Surrogate-model predictions

SiC, Zr interstitial in the +2 charge state, 4H by estimated r2SCAN -> diffusion barrier 2.11 eV